At the ML-HSEsol level, ScTaNi2Sn2 in No. 31 shows an estimated energy gap of 0.5 eV. According to ML-HSE06, yttrium fluoride carbonate in No. 38 has an estimated energy gap of 7.0 eV. According to ML-DD-r2SCANH with spin-orbit coupling, KSrNbSiSnO8 in No. 216 has an estimated energy gap of 5.7 eV. At the ML-HSE06 level, KTbPdO3 in No. 10 (remark: 4f levels left out) shows an estimated energy gap of 2.4 eV. According to ML-HSE06, ordered Cs0.6Li0.4I in No. 62 has an estimated energy gap of 4.9 eV. At the ML-HSE06 level, LiSr2ReO6 in Amm2 shows an estimated energy gap of 3.2 eV. At the ML-HSE06 level, YGaO3 in No. 62 shows an estimated energy gap of 5.9 eV. At the ML-HSE06 level, K5As3O10 in P212121 shows an estimated energy gap of 5.3 eV. According to ML-GW (G0W0@r2SCAN), Ag2SiTe2S in Cmc21 has an estimated energy gap of 1.4 eV. According to ML-HSE06, LuAgMg2S4 in No. 2 has an estimated energy gap of 2.8 eV. At the ML-HSE06 level, Pt4AgAu in No. 12 shows an estimated energy gap of 0.0 eV. According to ML-evGW0, Ca3HfSi5N10 in No. 4 has an estimated energy gap of 5.1 eV. According to ML-HSE06, Na6Sc2As3PSe12 in No. 119 has an estimated energy gap of 1.7 eV. At the ML-HSE06 level, Zr5V2Cu3P8 in No. 8 shows an estimated energy gap of 0.0 eV. At the ML-HSE06 level, Eu2Mo2O7 in R-3m shows an estimated energy gap of 0.0 eV. At the ML-HSE06 level, GeW2AsSe4 in No. 174 shows an estimated energy gap of 1.1 eV. At the ML-HSE06 level, Cu3Al4O9 in No. 12 shows an estimated energy gap of 3.2 eV. According to ML-HSE06, BaBeCoAs2 in No. 215 has an estimated energy gap of 0.3 eV. According to ML-HSE06, C13H20Sr2O5 in No. 15 has an estimated energy gap of 5.8 eV. According to ML-HSE06, Ba3V5O12 in No. 88 has an estimated energy gap of 1.9 eV. According to ML-HSE06, BaNaOs2O8 in No. 12 has an estimated energy gap of 0.5 eV. At the ML-HSE06 level, KTeH·H2O in No. 12 shows an estimated energy gap of 3.4 eV. At the ML model of an optimally tuned hybrid with spin-orbit coupling level, FrRbS in No. 194 shows an estimated energy gap of 3.5 eV. At the ML-HSE06 level, Sr2Ir3AgSn4 in No. 156 shows an estimated energy gap of 0.0 eV. At the ML-HSE06 level, Bi2InS4F in No. 12 shows an estimated energy gap of 2.2 eV. According to ML-DD-RSH-CAM with spin-orbit coupling, BaRaH4 in P4/nmm has an estimated energy gap of 3.4 eV. According to ML-HSE06, K4BaEuBr8 in P-1 has an estimated energy gap of 3.2 eV. At the ML-HSE06 level, Bi4V2O11 in No. 6 shows an estimated energy gap of 3.4 eV. According to ML-HSE06, Ba2PdBi in No. 63 has an estimated energy gap of 0.0 eV. At the ML-DD-RSH-CAM with spin-orbit coupling level, BiRh3S6 in No. 163 shows an estimated energy gap of 0.9 eV. According to ML-HSE06, Tl3P4 in No. 65 has an estimated energy gap of 0.0 eV. According to ML-HSE06, In3HfTe3I in No. 160 has an estimated energy gap of 0.6 eV.